# Machine-learning estimates for materials that may not exist

Ge0.51S0.28Se0.21 glass by ML-r2SCAN with HSE06's shift (remark: a learned potential made the glass; this method failed a lab check) → predicted optical band gap E_g from the Tauc plot 0.87 eV
amorphous Hf56La28Lu10Al6 oxide by ML-r2SCAN with HSE06's shift (remark: a learned potential made the glass; this method failed a lab check) → predicted optical band gap E_g from the Tauc plot 5.50 eV